The following values are all machine-learning estimates of the named functional's results, rather than calculations or measurements. Some random noise has been added.

In the estimated r2SCAN description of Zn on the Si sublattice at an interface site in the Be/Si(110) stack (remark: an idealized interface), the segregation energy (dopant energy at the best interface site minus that inside the semiconductor) is -1.81 eV.
For a vacancy with one P and one Sb on neighbouring lattice sites in Ge, estimated HSE06 gives the cluster binding energy (isolated neutral vacancy and dopants minus the neutral cluster) as 2.79 eV.
Going by estimated HSE06, the incremental interstitial binding energy for a single Nb interstitial held at a vacancy with two As on neighbouring lattice sites in Ge (Fd-3m) (remark: all defects neutral) should be 2.9 eV.
With exchange and correlation described by estimated r2SCAN+rVV10, the work of separation for a layer of Cd(0001) on a substrate of SiC(110) (zinc blende structure) with 8.1 atoms/nm² of H sandwiched between them (remark: this method failed its lab check) is 0.9 J/m².
For the bulk-to-interface segregation energy of the ZrN (rock salt)/Ge(001) heterointerface hosting a single C atom replacing Ge (remark: an idealized interface), estimated r2SCAN yields -0.29 eV.
Within the estimated HSE06 approximation, the binding energy (cost of moving the two defects far apart, all species neutral) for a pair of adjacent defects in cubic BN comprising Mo on the B sublattice and an extra Cl atom between lattice sites takes the value about 1.31 eV.
With exchange and correlation described by estimated r2SCAN, the segregation energy (minimum dopant energy over interface sites minus its energy within the semiconductor) for H at an interstitial site located at the Si(110)/V3Pd boundary (remark: an idealized interface) is about -1.6 eV.
Estimated HSE06 predicts the defect-pair binding energy for the 1NN complex of P at a site normally held by Si with Nb occupying one Si site in SiGe, ordered as zinc blende (the real alloy is random) (remark: all defects neutral) to be about 0.6 eV.
Turning to the Co interstitial and the Sc interstitial on neighbouring sites in CeO2, the estimated HSE06 pair binding strength (energy by which the neutral pair lies below its separate neutral constituents) amounts to 1.07 eV.
